Estimated by a model fitted to DFT

estimated r2SCAN+rVV10 predicts that Pm-3m AuZn(110) grown on I-42m Cu₂CdGeTe₄(110) (remark: this method failed a lab check: work of separation) has a work of separation of 1 J/m².

estimated r2SCAN+rVV10 predicts that P4/mmm FePt(100) grown on Pm-3m MgAu(110) has a work of separation of 3.1 J/m².

estimated r2SCAN+rVV10 gives Al₃Sc(111) on a TiO₂(110) (brookite type) substrate (remark: this method failed a lab check: a work of adhesion's change between two substrates) a work of separation of 1.6 J/m².

estimated r2SCAN+rVV10 predicts that P6₃/mmc Tb(10-10) grown on Im-3m Li(110) has a work of separation of 1.4 J/m².